Within ML-r²SCAN, Tl₂Se₃ [P6₁, No. 169] (remark: without LO-TO splitting) is found to have a maximum zone-center phonon frequency (no LO-TO splitting) of 211 1/cm.
Fr₂NaBi [P6₃/mmc, No. 194] was studied in ML-r²SCAN, where its electron effective mass equals 0.10 m₀.